Machine-learning estimates, not calculations

| crystal | method | remark | ideal work of separation (W_sep) [J/m^2] |
|---|---|---|---|
| 4H SiC(0001)B/MgPSe3(0001) interface | surrogate r²SCAN+rVV10 | - | 0.56 |
| ZrMo2(110)/Sr3P4(010) interface | surrogate r²SCAN+rVV10 | this method failed a lab check: work of separation | 2.62 |
| ZrGe(001)/CoGa(111) interface | surrogate r²SCAN+rVV10 | - | 4.02 |
| P4/mbm Mo3B2(100) on Fm-3m RbF(100) | surrogate r²SCAN+rVV10 | this method failed a lab check: work of separation | 0.98 |